Formula, Symmetry, System, Method, Result
tetragonal ScMgRh2 intermetallic, P4/mmm, -, ML-r2SCAN meta-GGA, magnetization M 0.000 μB per atom
Sc2ZrPtCl, P4/mmm, -, ML-r2SCAN meta-GGA, Im ε_inter at ħω = 0.75 eV 28.0
monoclinic Ra2SiO4, C2/c, absolute temperature 300 K, ML-r2SCAN meta-GGA, 4ph percentage of the scattering rate of heat-carrying modes 18.7
hexagonal calcium rhodium germanide CaRh2Ge, P63/mmc, -, ML-r2SCAN meta-GGA, Debye temperature θ_D 338 K